compound, space group, case, functional, surface energy [J/m2]
MoF6, Pnma, (2 1 0)-oriented surface, ML-r²SCAN+rVV10, 0.11
SrNiO2, P2_12_12_1, (1 0 2)-oriented surface, ML-r²SCAN+D4, 1.01
TbAg16In15Se16S16, C2, (1 0 -1)-oriented surface, ML-r2SCAN, 0.42
KGdGeS4, P2_1, (1 0 0)-oriented surface, ML-r²SCAN+rVV10, 0.33
BaGeB2Se6, P1, (1 0 1)-oriented surface, ML-r2SCAN, 0.35
Ag2Ni2AsO6, C2/m, (3 1 0)-oriented surface, ML-r²SCAN+U+rVV10, 0.99
SnPd, Pmma, (0 0 1)-oriented surface, ML-r2SCAN, 0.90
Mo7ReSi16, P4/mmm, (0 0 1)-oriented surface, ML-PBEsol, 2.43
Y4MgGeSi2, I4/mcm, (1 0 1)-oriented surface, ML-r2SCAN, 1.21
V6Pd7Al16, Fm-3m, (1 0 0)-oriented surface, ML-r²SCAN+rVV10, 1.98
Ba6Rh, Pnma, (1 2 1)-oriented surface, ML-r2SCAN, 0.31
AgMg2AlS4, I-42m, (111) surface, ML-r2SCAN, 0.74
AcRuSi, Pnma, (001) surface, ML-r2SCAN, 0.80
Al2InCo2Pd4, P-62m, (30-32)-oriented surface, ML-r2SCAN, 1.46
Mn3GeS4, I-42m, (1 0 1)-oriented surface, ML-r2SCAN, 0.41
Zr2Bi2N, P-3m1, (10-10)-oriented surface, ML-PBEsol, 0.65